A fitted model's guesses.

When TiCrCuGe (F-43m) is calculated with ML-DFT-r2SCAN, the energy of the lowest plasmon mode is 17.8 eV.

We ran ML-DFT-r2SCAN on MnV2Al20 (Fd-3m) and found that its energy of the lowest plasmon mode is 17.1 eV.

We ran ML-DFT-r2SCAN on CaScPtSi2 (C2) and found that its energy of the lowest plasmon mode is 15.5 eV.

We ran ML-DFT-r2SCAN on Mo2FeCoNi2Zn2 (P2/c) and found that its energy of the lowest plasmon mode is 15.3 eV.

When MgAuZn (P-62m) is calculated with ML-DFT-r2SCAN, the energy of the lowest plasmon mode is 9.8 eV.

When SrNiGa (Pnma) is calculated with ML-DFT-r2SCAN, the energy of the lowest plasmon mode is 11.7 eV.

We ran ML-DFT-r2SCAN on SrZn3In6Ga5Ag4 (C2) and found that its energy of the lowest plasmon mode is 11.5 eV.

We ran ML-DFT-r2SCAN on Nb2Pd4Pt (C2/m) and found that its energy of the lowest plasmon mode is 10.8 eV.

We ran ML-DFT-r2SCAN on GeNiRh2 (P4/mmm) and found that its energy of the lowest plasmon mode is 19.7 eV.

When LaCu4Ga6 (P-6m2) is calculated with ML-DFT-r2SCAN, the energy of the lowest plasmon mode is 13.9 eV.

We ran ML-DFT-r2SCAN on Tb2Al2PdRh (P4/mmm) and found that its energy of the lowest plasmon mode is 14.0 eV.

We ran ML-DFT-r2SCAN on LaCo4Ag (F-43m) and found that its energy of the lowest plasmon mode is 10.3 eV.

When Y2HfMg2Al (I4/mmm) is calculated with ML-DFT-r2SCAN, the energy of the lowest plasmon mode is 12.9 eV.

We ran ML-DFT-r2SCAN on CaPt6Al12 (R-3m) and found that its energy of the lowest plasmon mode is 17.7 eV.

We ran ML-r2SCAN+rVV10 on BaMo6Te6 (P-6) and found that its energy of the lowest plasmon mode is 1.4 eV.

When Cu7Ag3Ir2Pd (Imm2) is calculated with ML-DFT-r2SCAN, the energy of the lowest plasmon mode is 13.4 eV.